Approximate values from a learned model for real and hypothetical materials

- Al(OLi)3 in P2_1/c: ML-r2SCAN+rVV10 predicted band gap Eg 5.51 eV
- Sr6CrGa(BO3)6 in R-3: ML-r2SCANh predicted band gap Eg 4.97 eV